La3MgPt8 (R3m) was studied in ML-DFT-r2SCAN, where its cohesive energy equals 6.0 eV/atom.

Tl6Hf4NaKS12 (P1, #1) was studied in ML-DFT-HSE06, where its estimated least direct gap equals 2.4 eV.

Within ML-DFT-r2SCAN, Sc4SRh3 (P4/mmm, #123) is found to have an interband ε2 (1.5 eV) of 16.

AlNb5 (Cmmm, #65) was studied in ML-DFT-r2SCAN, where its reflectance (650 nm) equals 64 %.

CaCl3 (P-1, #2) was studied in ML-r2SCAN+U+rVV10, where its vibrational free energy (100 K) equals 25 meV/atom.

Within ML-DFT-r2SCAN, Fe5V2La4Si6 (P312, #149) is found to have a daylight through a 10 nm film of 24 %.

Within ML-r2SCAN+rVV10, amorphous Zr71Ta15Sc14 oxide (remark: a learned potential made the glass) is found to have a mean bond length of 2.11 Å.

Ag2SrBaS2F2 (P4mm, #99) was studied in ML-DFT-r2SCAN, where its elastic constant (C33) equals 79 GPa.